Approximate values: calculated results with some random noise added.

For Ge in Ag at 700 K, the strongest segregation energy at the approximate r2SCAN level of theory is about -0.69 eV.
In the case of Ir solute in Ni at 900 K, the strongest segregation energy from approximate r2SCAN is -0.3 eV.
Note that the approximate r2SCAN strongest segregation energy for Os in Cu at 550 K is -0.30 eV.
The approximate r2SCAN result for the strongest segregation energy of Al in Rh at 500 K is about -0.27 eV.
Our approximate r2SCAN estimate of the strongest segregation energy for Si solute in Rh at 700 K is -0.84 eV.
The strongest segregation energy for Au in Ti at 850 K, according to approximate r2SCAN, is -0.8 eV.
With exchange and correlation described by approximate r2SCAN, the strongest segregation energy for Be in Ni at 500 K is about -0.61 eV.
For Ge in Ir at 600 K, we find the approximate r2SCAN strongest segregation energy to be -1.41 eV.
Turning to Zr in Ag at 700 K, the approximate r2SCAN strongest segregation energy amounts to -0.25 eV.
Density functional theory with approximate r2SCAN puts the strongest segregation energy for Si solute in Cu at 800 K at -0.55 eV.
In the approximate r2SCAN description of Ge solute in W at 400 K, the strongest segregation energy is about -1.77 eV.
Within approximate r2SCAN, the strongest segregation energy for Mo solute in Ru at 900 K comes to -0.5 eV.
Approximate r2SCAN | Mn in Ru at 600 K | strongest segregation energy | -0.1 eV
